Q: What does ML-r2SCAN+rVV10 with HSE06 band edges give for Al vacancy in CuEu2AlSe4 (I-4) (remark: further charges may be stable)?
A: The transition level above valence band (0/-1) is 0.51 eV.